Rough figures, taken from calculations and perturbed at random

{"compound": "polar orthorhombic HfO2", "space_group": "Pca21", "system": "Si_Hf-Y_Hf pair", "method": "approximate HSE06", "binding energy (positive if they attract) (Si_Hf(-2) + Y_Hf(-1) → Si_Hf–Y_Hf(-3)) [eV]": -0.06}
{"compound": "zinc-blende BAs", "system": "Si on As's site next to a vacancy of B", "method": "approximate HSE06", "stabilization energy of the pair in Si_As(-1) + v_B(-1) → Si_As–v_B(-2) [eV]": -0.03}
{"compound": "silicon", "system": "Pt_Si-Zn_Si complex", "method": "approximate HSE06", "binding energy at E_F = the conduction band's bottom [eV]": 0.26}
{"compound": "hexagonal GaN", "system": "Be_Ga substitution next to a hydrogen interstitial", "method": "approximate HSE06", "energy lowering upon pairing, Be_Ga(-1) + H_i(+1) → Be_Ga–H_i(0) [eV]": 1.86}